Predictions of a model fitted to DFT for materials that may not exist

VRh3/H-terminated diamond(001) interface; ML-r2SCAN with HSE06 band edges (remark: this method failed a lab check); Schottky barrier height for electrons: 4.62 eV
LaRh2/3C-SiC(110) interface; ML-r2SCAN with HSE06 band edges (remark: this method failed a lab check); Schottky barrier height for electrons: 0.72 eV
Mo2B on InGaP2(001); ML-r2SCAN with HSE06 band edges (remark: this method failed a lab check); Schottky barrier height for electrons: 0.77 eV
PdAs2/InAlP2(001) interface; ML-r2SCAN with HSE06 band edges (remark: this method failed a lab check); Schottky barrier height for electrons: 1.32 eV
La3Se4/AlAs(001) interface; ML-r2SCAN with HSE06 band edges (remark: this method failed a lab check); Schottky barrier height for electrons: 0.72 eV
NiBi2/Ge(110) interface; ML-r2SCAN with HSE06 band edges (remark: this method failed a lab check); Schottky barrier height for electrons: 0.62 eV
Lu3Si5/β-Ga2O3(100) interface; ML-r2SCAN with HSE06 band edges (remark: this method failed a lab check); Schottky barrier height for electrons: 0.00 eV
ZrW2/c-BN(001) interface; ML-r2SCAN with HSE06 band edges (remark: this method failed a lab check); Schottky barrier height for electrons: 3.43 eV
α-FeSi2/AlGaN2(000-1) interface; ML-r2SCAN with HSE06 band edges (remark: this method failed a lab check); Schottky barrier height for electrons: 0.42 eV
IrGa/Ge(001) interface; ML-r2SCAN with HSE06 band edges (remark: this method failed a lab check); Schottky barrier height for electrons: 0.61 eV
YPb2/Si(001) interface; ML-r2SCAN with HSE06 band edges (remark: this method failed a lab check); Schottky barrier height for electrons: 0.16 eV
HfAl3/Ge(111) interface; ML-r2SCAN with HSE06 band edges (remark: this method failed a lab check); Schottky barrier height for electrons: 0.52 eV
TaS2 on BAs(001); ML-r2SCAN with HSE06 band edges (remark: this method failed a lab check); Schottky barrier height for electrons: 1.07 eV
Ti2Cu3/CdSe(0001) interface; ML-r2SCAN with HSE06 band edges (remark: this method failed a lab check); Schottky barrier height for electrons: -0.45 eV
NbPd3/InGaAs2(001) interface; ML-r2SCAN with HSE06 band edges (remark: this method failed a lab check); Schottky barrier height for electrons: 0.00 eV
Cr3Ge on CdS(10-10); ML-r2SCAN with HSE06 band edges (remark: this method failed a lab check); Schottky barrier height for electrons: 0.20 eV
CoSi2/ZnO(000-1) interface; ML-r2SCAN with HSE06 band edges (remark: this method failed a lab check); Schottky barrier height for electrons: -0.02 eV
AuCu3 on diamond(111); ML-r2SCAN with HSE06 band edges (remark: this method failed a lab check); Schottky barrier height for electrons: 4.20 eV
Be on H-terminated diamond(001); ML-r2SCAN with HSE06 band edges (remark: this method failed a lab check); Schottky barrier height for electrons: 4.91 eV
NbZn3 on c-BN(110); ML-r2SCAN with HSE06 band edges (remark: this method failed a lab check); Schottky barrier height for electrons: 2.84 eV
YZn/diamond(001) interface; ML-r2SCAN with HSE06 band edges (remark: this method failed a lab check); Schottky barrier height for electrons: 4.48 eV
NbPtSi/β-Ga2O3(001) interface; ML-r2SCAN with HSE06 band edges (remark: this method failed a lab check); Schottky barrier height for electrons: 0.31 eV
ScPd3 on GaAs(001); ML-r2SCAN with HSE06 band edges (remark: this method failed a lab check); Schottky barrier height for electrons: 0.51 eV
La3S4 on GaN(000-1); ML-r2SCAN with HSE06 band edges (remark: this method failed a lab check); Schottky barrier height for electrons: 1.03 eV